Rough figures, taken from calculations and perturbed at random.

This section concerns Pa-3 PtAs2(100) on P4/nmm SnO(001), whose ideal work of separation in approximate r²SCAN+rVV10 is about 1.14 J m-2.
System: TiN(001) on Ti2N(111) (anti-rutile structure); functional: approximate r²SCAN+rVV10; ideal work of separation: 2.71 J m-2.
For copper(111) on top of bismuth oxide (010) (bismite type) (remark: this method failed a lab check: a work of adhesion's change between two substrates), the approximate r²SCAN+rVV10 ideal work of separation is about 0.8 J m-2.
In the approximate r²SCAN+rVV10 description of P6/mmm TaB2(0001) on P4/mmm MnPd(110), the ideal work of separation is 4.01 J m-2.
The approximate r²SCAN+rVV10 number for the ideal work of separation of Im-3m Fe(111) on P-3m1 La2O3(0001) (remark: this method failed a lab check: work of separation) is 2.03 J m-2.
In approximate r²SCAN+rVV10, the ideal work of separation associated with F-43m BeTe(100) on I-42d CuInTe2(001) is about 1.53 J m-2.
Using approximate r²SCAN+rVV10, we find that the ideal work of separation for aluminum antimonide (100) [F-43m] on top of calcium metaborate (101) [Pbcn] is 0.50 J m-2.
The value we adopt for the approximate r²SCAN+rVV10 ideal work of separation of Mo(110) on Sc-ended ScB2(0001) (aluminium diboride structure) is 3.8 J m-2.
The approximate r²SCAN+rVV10 number for the ideal work of separation of Pnnm FeAs2(010) on P63/m Si3N4(10-10) is about 0.95 J m-2.
If you need the ideal work of separation for lead titanate (110) [Pm-3m] on top of SiC2N4(110) [Pn-3m], approximate r²SCAN+rVV10 gives 1.54 J m-2.
The short answer is that the approximate r²SCAN+rVV10 ideal work of separation for lanthanum(111) on top of diniobium carbide (01−11) (anti-CdI2 type) is 3.41 J m-2.
Q: What is the approximate r²SCAN+rVV10 ideal work of separation for gold(100) [Fm-3m] on top of calcium zirconate (010) [Pnma] (remark: this method failed a lab check: work of separation)? A: 1.3 J m-2.
We report the approximate r²SCAN+rVV10 ideal work of separation for zinc(0001) on top of titanium dioxide (110) (rutile structure) (remark: this method failed a lab check: a work of adhesion's change between two substrates) as about 1.48 J m-2.
The entry for gold(001) on top of W-terminated tungsten carbide (0001) (tungsten carbide type) records the approximate r²SCAN+rVV10 ideal work of separation as about 4.7 J m-2.
